Surrogate-model predictions

Within estimated HSE06, F at an interstitial site directly beside substitutional La on the Hf site in monoclinic HfO2 (space group P21/c) is found to have a binding energy of the complex formed via La_Hf(0) + F_i(+1) → La_Hf–F_i(+1) of 1.68 eV.
Bismuth incorporated on the silicon sublattice paired with vanadium incorporated on the silicon sublattice in 4H-carborundum was studied in ML-HSE (remark: shallow levels aren't counted), where its (+/0) charge transition level above the VBM equals 1.53 eV.
A complex of P substituting for Ga and Mo substituting for Ga at nearest-neighbour separation in hexagonal GaN was studied in ML-HSE06 (remark: shallow levels aren't counted), where its ε(+3/+2) − E_V equals 1.53 eV.